Machine-learning estimates (not calculations)

Crystal & Symmetry & Case & Method & Remark & Result \\
\hline
PbCuOSe(201) slab & P4/nmm, no. 129 & - & ML-RPBE & - & adsorption energy of atomic hydrogen at the GGA-RPBE level -0.3 eV \\
KInSnP$_{2}$ & R3m, no. 160 & indium diffusion via vacancies, ion charge: 3, path: the easiest & ML-HSE06 on a learned potential's paths & - & activation barrier for hopping 1.1 eV \\
KGdZnSe3 & Cmcm & - & ML-r2SCAN+rVV10 & without LO-TO splitting & top zone-centre optical mode 229 1/cm \\
LaAgGa & P$\bar{6}$m2, no. 187 & - & ML-DFT (r2SCAN) & - & formation energy -0.5 eV atom⁻¹ \\
Cs$_{2}$Mo(SO$_{4}$)$_{2}$·6H$_{2}$O & P2$_{1}$/c, no. 14 & - & ML-r2SCAN+U & - & bulk modulus B 22 GPa \\
RaLaCu$_{2}$Bi$_{6}$ & P4/mmm, no. 123 & - & ML-r2SCAN+U & - & plasma frequency 5.0 eV \\
Be3Ag2HgAsS7 & P-1 & neutral As vacancy, As-rich & ML-DFT (r2SCAN) & - & E$_{form}$ 2.1 eV \\
ZnInGeN$_{3}$ & P6$_{1}$, no. 169 & - & ML-DFT (r2SCAN) & - & ε$_{∞}$ 6.3 \\